Compound  Space group  System  Functional  Remark  Result
amorphous Si14.9Al13.3Mg11O60.8  -  -  ML-r²SCAN  a learned potential made the glass  predicted band gap Eg including band-tail states 4.24 eV
triclinic Na3Ca3In3AsP5  P-1, No. 2  phosphorus monovacancy (VP), defect formation energy minimized over growth conditions  ML-r2SCAN with HSE06 band edges  further charges may be stable  E_form (EF at midgap) 1.32 eV